Compound & Space group & System & Theory & Remark & Result \\
\hline
orthorhombic AlCoRuSi & Pmmm & (111)-oriented surface & ML-DFT-r2SCAN & - & work function 4.74 eV \\
orthorhombic OsSSn & Pmn21 & - & ML-DFT-HSE06 & - & predicted bandgap 1.00 eV \\
tetragonal As6K3P & P41 & - & ML-r2SCAN+rVV10 & - & hole effective mass 3.8 m₀ \\
zinc in platinum at 550 K & - & - & ML-DFT-r2SCAN & - & grain boundary segregation free energy 0.01 eV \\
ZnCdSe (18.75% Zn)/AlGaSb (93.75% Al), coherently strained to (001)-oriented InP & - & - & ML-HSE06 with spin–orbit coupling & this method failed a lab check & conduction band discontinuity ΔEc (positive if higher in Al0.9375Ga0.0625Sb) 0.96 eV \\
rhombohedral Ba2IO6Rb & R-3 & - & ML-DFT-HSE06 & - & predicted bandgap 4.77 eV \\
tetragonal AsCdPd5 & P4/mmm & - & ML-DFT-r2SCAN & - & average linear thermal expansivity at room temperature 13.0 10⁻⁶/K \\
Mg(0001) on Y2Si2O7(110) (thortveitite structure) & - & - & ML-r2SCAN+rVV10 & this method failed a lab check & W_sep 0.69 J m-2 \\
monoclinic Co2NbW & P21/m & - & ML-DFT-r2SCAN & - & compression modulus 230 GPa \\
hexagonal InN(11-20) on top of cubic SrS(100) & - & - & ML-r2SCAN+rVV10 with HSE06 band edges & - & valence band discontinuity ΔEv (positive if higher in InN) 0.52 eV \\
Sr3GaO & Pm-3m & (100) surface & ML-DFT-r2SCAN & - & E_ads(H) from r2SCAN -0.83 eV \\
monoclinic CSe5Y5 & C2/m & - & ML-r2SCAN+rVV10 & - & predicted bandgap 0.00 eV \\
Ba2S3 & P21/c & (010) surface & ML-r2SCAN+rVV10 & - & valence band maximum below the vacuum level 4.03 eV \\
La2(CN2)3 & R-3c & Fe on La's site & ML-r2SCAN with HSE06 band edges & further charges may be stable & (0/1-) acceptor level above the valence band 2.28 eV \\
Na0.5Ag0.5TaO3/BaHf0.25Ti0.75O3 on LaAl0.25Sc0.75O3(001) & - & - & an ML model of a dielectric-dependent hybrid with spin–orbit coupling & this method failed a lab check & conduction band discontinuity ΔEc (positive if higher in BaHf0.25Ti0.75O3) -0.40 eV \\
a-Te-Ge-As (16 at.% Ge and 12 at.% As, balance Te) & - & - & ML-r2SCAN+D3 & a learned potential made the glass & predicted gap without tail states 0.96 eV \\
Mo(110) deposited on WO3(001) & - & - & ML-r2SCAN+rVV10 with HSE06 band edges & - & electron barrier height 0.07 eV \\
Pb(111) deposited on Y2SiO5(−111) & - & - & ML-r2SCAN+rVV10 with HSE06 band edges & - & electron barrier height 2.93 eV \\
a-Te-Ge-Sb-As (30 at.% Ge, 15 at.% Sb and 7 at.% As, balance Te) & - & - & an ML model of a learned potential & - & dens. 5.60 g/cm3 \\
tetragonal PbTiO3(100) covered by rhombohedral Th3N4(0001) & - & - & ML-r2SCAN+rVV10 & this method failed a lab check & W_sep 1.76 J m-2 \\
triclinic Br5F5Rb4ReSr & P-1 & - & ML-r2SCAN+rVV10 & - & predicted bandgap 2.14 eV \\
β-Al0.5In0.25Ga1.25O3/β-(Al0.375Ga0.625)2O3, coherently strained to (−201)-oriented β-Al1.5Ga0.5O3 & - & - & an ML model of a dielectric-dependent hybrid with spin–orbit coupling & this method failed a lab check & conduction band discontinuity ΔEc (positive if higher in β-Al0.75Ga1.25O3) 0.44 eV \\
amorphous tantalum hafnium titanium oxide (Ta0.7Hf0.23Ti0.07O2.35) & - & - & ML-r2SCAN+rVV10 & a learned potential made the glass & tensile modulus 102 GPa \\
MnLa2O3 & P4/mmm & (210) surface & ML-DFT-PBEsol & - & E_surf 1.00 J m-2 \\
rutile RuO2(100)/cubic Ge(110) interface & - & - & ML-r2SCAN+rVV10 with HSE06 band edges & this method failed a lab check & electron barrier height 0.76 eV \\
monoclinic K4Mo4O16Th & C2/c & Ba atom occupying a K lattice site, optimal growth conditions for forming the defect & ML-r2SCAN with HSE06 band edges & further charges may be stable & formation energy for EF in the middle of the band gap -0.68 eV \\
triclinic H6OsC3N3O5 & P1 & - & ML-r2SCAN+U & - & ε(0) 5.55 \\
UFe2SiC & Cmcm & - & ML-DFT-r2SCAN & - & modulus of elasticity in shear 83 GPa \\
a-HfSiO4 with a Cd3Os overlayer & - & - & ML-DFT-r2SCAN & a learned potential made the glass & unrelaxed W_sep 0.41 J m-2 \\
hexagonal NiP2Sm2 & P63/mmc & - & ML-DFT-r2SCAN & - & unscreened plasma frequency ωp from the r²SCAN functional 2.51 eV \\
CuSe2 on a GaSb(110) substrate & - & - & ML-DFT-r2SCAN & - & interfacial energy γ 0.03 J m-2 \\
Sc2Ir3Al & P42/nmc & - & ML-DFT-r2SCAN & - & predicted bandgap 0.00 eV \\